Q: What does ML-r2SCAN+rVV10 give for amorphous B43Ba43Ca14 oxide (remark: a learned potential made the glass)?
A: The density is 4.25 g/cm³.

Q: What does ML-r2SCAN+D3 give for amorphous Se41As26Ge23S10 (remark: a learned potential made the glass)?
A: The formation energy is -0.09 eV/atom.

Q: What does ML-r²SCAN give for the (113) surface plane of tetragonal intermetallic Pd15Al4In (space group P4/mmm)?
A: The work function is 4.73 eV.

Q: What does ML-r2SCAN+rVV10 with HSE06 band edges give for substitutional Mg on the In site in monoclinic In2Ag2TeS3 (space group C2) (in the growth limit that most favours this defect) (remark: further charges may be stable)?
A: The formation energy with Fermi level in mid gap is 0.82 eV.

Task: estimate the ML-r2SCAN+rVV10 result for a film of HoRh(110) [Pm-3m] on LiPb(11-20) [R-3m] (remark: this method failed a lab check).
Answer: work of separation 1.83 J/m²

Q: What does ML-HSE give for substitutional W on the Ta site in monoclinic lanthanum tantalum sulfide (LaTaS4) (space group P2/c) (remark: further charges may be stable)?
A: The transition level above valence band (0/-1) is 1.86 eV.

Task: estimate the ML-r²SCAN result for the (101) surface plane of tetragonal barium strontium oxide (Ba4SrO4) (space group I4/m).
Answer: surface energy 0.32 J/m²

Task: estimate the ML-r2SCAN+rVV10 with HSE06 band edges result for FeNi3(111) [Pm-3m] on top of aluminum nitride (11-20) [P6_3mc] (remark: this method failed a lab check).
Answer: electron barrier 2.95 eV